Estimated by a model fitted to DFT

Compound, Symmetry, System, Theory, Remark, Result
monoclinic ZrO2, P21/c, As on O's site next to Zn on Zr's site, estimated HSE06, shallow levels aren't counted, transition level above valence band (+1/-1) 2.88 eV
ferroelectric orthorhombic hafnium dioxide, -, Cr in an interstitial position adjacent to a substitutional Sr impurity at the Hf site (Cr_{i}–Sr_{Hf}), surrogate HSE06, shallow levels aren't counted, transition level above valence band (+3/+2) 0.23 eV